Machine-learning estimates, not calculations

BN (F-43m), Na-on-B substitution immediately neighbouring S substituting for N; ML-estimated HSE06; association energy for Na_B(-2) + S_N(+1) → Na_B–S_N(-1): 1.8 eV